Estimated by a model fitted to DFT

Crystal	Space group	Case	Method	Result
diamond (C)	-	N_C–F_i center	estimated DFT-HSE06	binding energy (positive if they attract) (Fermi level at mid-gap) 2.24 eV
4H-SiC	P63mc	Cl on Si's site next to Mg on Si's site	ML-DFT-HSE06	binding energy (positive if they attract) (Cl_Si(+2) + Mg_Si(-1) → Cl_Si–Mg_Si(+1)) 2.6 eV